Surrogate-model predictions

Within surrogate r²SCAN+rVV10, zircon-type HfSiO4(101) on tetragonal Ca4As2O(001) is found to have a work of separation of 1.5 J/m².
Within surrogate r²SCAN+rVV10, α-Al(100) on tetragonal HfH2(101) is found to have a work of separation of 2.2 J/m².
Within surrogate r²SCAN+rVV10, monoclinic GdNbO4(22-1) on rhombohedral MgAl2Se4(0001) is found to have a work of separation of 0.5 J/m².
cubic RuAl(111) on orthorhombic V6Si5(011) was studied in surrogate r²SCAN+rVV10, where its work of separation equals 5.2 J/m².
Within surrogate r²SCAN+rVV10, Fm-3m PbTe(111) on R-3m RbTbS2(10-14) is found to have a work of separation of 0.4 J/m².
monoclinic Pd7Se2(001) on orthorhombic Bi2SiO5(100) was studied in surrogate r²SCAN+rVV10 (remark: this method failed a lab check: work of separation), where its work of separation equals 1.3 J/m².
Im-3m Ta(111) on P-3m1 Mg3Sb2(10-11) was studied in surrogate r²SCAN+rVV10 (remark: this method failed a lab check: work of separation), where its work of separation equals 2.2 J/m².
Within surrogate r²SCAN+rVV10, hcp Lu(10-10) on cubic LaMg(110) is found to have a work of separation of 1.9 J/m².